Formula  Method  Remark  eWF [eV]
Tc3Ni on amorphous ZrO2  ML-DFT (r2SCAN)  a learned potential made the glass; this method failed a lab check  4.30
crystalline OsNi electrode on Al₂O₃, interfacial oxygen 2 nm⁻²  ML-DFT (r2SCAN)  a learned potential made the glass; this method failed a lab check  5.13
MoSc electrode on SiO₂  ML-DFT (r2SCAN)  a learned potential made the glass; this method failed a lab check  3.34
crystalline PtN electrode on HfO₂  ML-DFT (r2SCAN)  a learned potential made the glass; this method failed a lab check  4.78
crystalline Mo₃HfN₄ electrode on Al₂O₃  ML-DFT (r2SCAN)  a learned potential made the glass; this method failed a lab check  3.45
crystalline La₃Zr electrode on HfO₂, interfacial oxygen 4.5 nm⁻²  ML-DFT (r2SCAN)  a learned potential made the glass; this method failed a lab check  3.30
crystalline Ru₃Al electrode on ZrO₂, interfacial oxygen 7 nm⁻²  ML-DFT (r2SCAN)  a learned potential made the glass; this method failed a lab check  4.77
crystalline WMo electrode on ZrO₂  ML-DFT (r2SCAN)  a learned potential made the glass; this method failed a lab check  3.98
InHf electrode on Al₂O₃  ML-DFT (r2SCAN)  a learned potential made the glass; this method failed a lab check  3.93
TaV electrode on HfO₂, interfacial oxygen 4.5 nm⁻²  ML-DFT (r2SCAN)  a learned potential made the glass; this method failed a lab check  3.96
TaRu electrode on Al₂O₃  ML-DFT (r2SCAN)  a learned potential made the glass; this method failed a lab check  4.09
crystalline Ta₃Pt electrode on ZrO₂  ML-DFT (r2SCAN)  a learned potential made the glass; this method failed a lab check  3.79
crystalline Be electrode on ZrO₂  ML-DFT (r2SCAN)  a learned potential made the glass; this method failed a lab check  3.92
RuSn on amorphous ZrO2  ML-DFT (r2SCAN)  a learned potential made the glass; this method failed a lab check  4.35
crystalline Ti₃HfC₄ electrode on Al₂O₃, interfacial oxygen 4.5 nm⁻²  ML-DFT (r2SCAN)  a learned potential made the glass; this method failed a lab check  3.69
Al₃Hf electrode on HfSiO₄  ML-DFT (r2SCAN)  a learned potential made the glass; this method failed a lab check  3.90
crystalline LaAlN₂ electrode on HfO₂  ML-DFT (r2SCAN)  a learned potential made the glass; this method failed a lab check  3.64
crystalline Zr₃Hf electrode on ZrO₂  ML-DFT (r2SCAN)  a learned potential made the glass; this method failed a lab check  3.57
crystalline Mo₃Ni electrode on Al₂O₃, interfacial oxygen 2 nm⁻²  ML-DFT (r2SCAN)  a learned potential made the glass; this method failed a lab check  4.38
crystalline W₃BeN₄ electrode on HfO₂, interfacial oxygen 7 nm⁻²  ML-DFT (r2SCAN)  a learned potential made the glass; this method failed a lab check  5.00
crystalline Al₃Nb electrode on Al₂O₃, interfacial oxygen 4.5 nm⁻²  ML-DFT (r2SCAN)  a learned potential made the glass; this method failed a lab check  3.66
PdZn electrode on Al₂O₃  ML-DFT (r2SCAN)  a learned potential made the glass; this method failed a lab check  4.17
Cr₃W electrode on HfO₂, interfacial oxygen 2 nm⁻²  ML-DFT (r2SCAN)  a learned potential made the glass; this method failed a lab check  4.04
largely disordered ScTa electrode on HfSiO₄, interfacial oxygen 4.5 nm⁻²  ML-DFT (r2SCAN)  a learned potential made the glass; this method failed a lab check  3.80